Approximate values from a learned model for known or invented materials (not calculations).

In₀.₃₁₂₅Al₀.₆₈₇₅As₀.₃₇₅Sb₀.₆₂₅/In₀.₁₈₇₅Al₀.₈₁₂₅As₀.₅₆₂₅Sb₀.₄₃₇₅ heterojunction, strained to InAs (001)
functional: ML-HSE06 + spin-orbit coupling
remark: this method failed a lab check
conduction band offset of In₀.₁₈₇₅Al₀.₈₁₂₅As₀.₅₆₂₅Sb₀.₄₃₇₅ with respect to In₀.₃₁₂₅Al₀.₆₈₇₅As₀.₃₇₅Sb₀.₆₂₅: -0.05 eV

Si0.59375Ge0.40625/Si on Si0.75Ge0.25(110)
functional: ML-HSE06 + spin-orbit coupling
remark: this method failed a lab check
conduction band offset of Si with respect to Si₀.₅₉₃₇₅Ge₀.₄₀₆₂₅: -0.20 eV

Al₀.₁₂₅Ga₀.₈₇₅As/In₀.₃₁₂₅Ga₀.₆₈₇₅As₀.₁₈₇₅P₀.₈₁₂₅ heterojunction, strained to Al₀.₈₇₅Ga₀.₁₂₅As (001)
functional: ML-HSE06 + spin-orbit coupling
remark: this method failed a lab check
conduction band offset of In₀.₃₁₂₅Ga₀.₆₈₇₅As₀.₁₈₇₅P₀.₈₁₂₅ with respect to Al₀.₁₂₅Ga₀.₈₇₅As: 0.10 eV

In0.3125Al0.3125Ga0.375As0.5Sb0.5/AlAs0.4375Sb0.5625 on InP(001)
functional: ML-HSE06 + spin-orbit coupling
remark: this method failed a lab check
conduction band offset of AlAs₀.₄₃₇₅Sb₀.₅₆₂₅ with respect to In₀.₃₁₂₅Al₀.₃₁₂₅Ga₀.₃₇₅As₀.₅Sb₀.₅: 0.23 eV

indium phosphide/In₀.₅Al₀.₅As₀.₀₆₂₅P₀.₉₃₇₅ heterojunction, strained to InP (001)
functional: ML-HSE06 + spin-orbit coupling
remark: this method failed a lab check
conduction band offset of In₀.₅Al₀.₅As₀.₀₆₂₅P₀.₉₃₇₅ with respect to InP: 0.35 eV

Zn₀.₄₃₇₅Mg₀.₅₆₂₅S₀.₅₆₂₅Se₀.₄₃₇₅/ZnS₀.₄₃₇₅Se₀.₅₆₂₅ heterojunction, strained to GaAs (110)
functional: ML-HSE06 + spin-orbit coupling
remark: this method failed a lab check
conduction band offset of ZnS₀.₄₃₇₅Se₀.₅₆₂₅ with respect to Zn₀.₄₃₇₅Mg₀.₅₆₂₅S₀.₅₆₂₅Se₀.₄₃₇₅: -0.32 eV

aluminum arsenide/In₀.₁₂₅Al₀.₈₇₅P heterojunction, strained to GaP (001)
functional: ML-HSE06 + spin-orbit coupling
remark: this method failed a lab check
conduction band offset of In₀.₁₂₅Al₀.₈₇₅P with respect to AlAs: -0.05 eV

Mg₀.₁₈₇₅Zn₀.₈₁₂₅O/In₀.₁₂₅Al₀.₃₁₂₅Ga₀.₅₆₂₅N heterojunction, strained to GaN (0001)
functional: ML-HSE06 + spin-orbit coupling
remark: this method failed a lab check
conduction band offset of In₀.₁₂₅Al₀.₃₁₂₅Ga₀.₅₆₂₅N with respect to Mg₀.₁₈₇₅Zn₀.₈₁₂₅O: 0.08 eV

In0.875Al0.125As0.125P0.875/MgSe on InP(110)
functional: ML-HSE06 + spin-orbit coupling
remark: this method failed a lab check
conduction band offset of MgSe with respect to In₀.₈₇₅Al₀.₁₂₅As₀.₁₂₅P₀.₈₇₅: 0.65 eV

gallium arsenide/ZnS₀.₁₂₅Se₀.₈₇₅ heterojunction, strained to Zn₀.₆₈₇₅Cd₀.₃₁₂₅S (001)
functional: ML-HSE06 + spin-orbit coupling
remark: this method failed a lab check
conduction band offset of ZnS₀.₁₂₅Se₀.₈₇₅ with respect to GaAs: 0.03 eV

In₀.₅₆₂₅Al₀.₁₈₇₅Ga₀.₂₅Sb/indium antimonide heterojunction, strained to InSb (110)
functional: ML-HSE06 + spin-orbit coupling
remark: this method failed a lab check
conduction band offset of InSb with respect to In₀.₅₆₂₅Al₀.₁₈₇₅Ga₀.₂₅Sb: 0.01 eV

In₀.₁₈₇₅Al₀.₀₆₂₅Ga₀.₇₅As/Si₀.₅₉₃₇₅Ge₀.₂₈₁₂₅Sn₀.₁₂₅ heterojunction, strained to GaAs (001)
functional: ML-HSE06 + spin-orbit coupling
remark: this method failed a lab check
conduction band offset of Si₀.₅₉₃₇₅Ge₀.₂₈₁₂₅Sn₀.₁₂₅ with respect to In₀.₁₈₇₅Al₀.₀₆₂₅Ga₀.₇₅As: -0.01 eV

In0.625Ga0.375As/GaAs0.6875P0.3125 on Al0.4375Ga0.5625As(001)
functional: ML-HSE06 + spin-orbit coupling
remark: this method failed a lab check
conduction band offset of GaAs₀.₆₈₇₅P₀.₃₁₂₅ with respect to In₀.₆₂₅Ga₀.₃₇₅As: 0.64 eV

cadmium selenide/ZnSe₀.₃₁₂₅Te₀.₆₈₇₅ heterojunction, strained to GaSb (001)
functional: ML-HSE06 + spin-orbit coupling
remark: this method failed a lab check
conduction band offset of ZnSe₀.₃₁₂₅Te₀.₆₈₇₅ with respect to CdSe: 0.97 eV

In₀.₅₆₂₅Al₀.₃₇₅Ga₀.₀₆₂₅As/Al₀.₅₆₂₅Ga₀.₄₃₇₅As₀.₇₅P₀.₂₅ heterojunction, strained to InP (001)
functional: ML-HSE06 + spin-orbit coupling
remark: this method failed a lab check
conduction band offset of Al₀.₅₆₂₅Ga₀.₄₃₇₅As₀.₇₅P₀.₂₅ with respect to In₀.₅₆₂₅Al₀.₃₇₅Ga₀.₀₆₂₅As: 0.26 eV

aluminum phosphide/AlAs₀.₈₇₅P₀.₁₂₅ heterojunction, strained to AlAs (001)
functional: ML-HSE06 + spin-orbit coupling
remark: this method failed a lab check
conduction band offset of AlAs₀.₈₇₅P₀.₁₂₅ with respect to AlP: 0.39 eV